According to ML-DFT-r2SCAN, Ag5 Ge4 Mg1 Y3 (R3m) has a bulk modulus of 85 GPa.
According to ML-DFT-r2SCAN, Zn8IrSn2 (C2/m) has a bulk modulus of 78 GPa.